ML estimates for materials that may not exist

[ML-r2SCAN+rVV10] GaCdPS [#160], (112̄0) surface plane: mean in-plane tensile surface stress = 0.47 N/m
[ML-r2SCAN+rVV10] PdTe2Se4 [Cmmm], (130) surface: mean in-plane tensile surface stress = 0.64 N/m
[ML-DFT-r2SCAN] Ir₂Mg₆O₉ [#12], (311̄) surface plane: mean in-plane tensile surface stress = 2.91 N/m
[ML-DFT-r2SCAN] RuZn [#11], (100) surface plane: mean in-plane tensile surface stress = 2.22 N/m
[ML-DFT-r2SCAN] orthorhombic divanadium carbide, (001) surface plane: mean in-plane tensile surface stress = 1.51 N/m
[ML-r2SCAN+rVV10] Ba2P7F [P21/m], (001) surface: mean in-plane tensile surface stress = 0.21 N/m
[ML-DFT-r2SCAN] HfCdSeO₆ [#163], (0001) surface plane: mean in-plane tensile surface stress = -1.79 N/m
[ML-DFT-r2SCAN] Cd₂Pd₃Te₂ [#166], (0001) surface plane: mean in-plane tensile surface stress = 0.82 N/m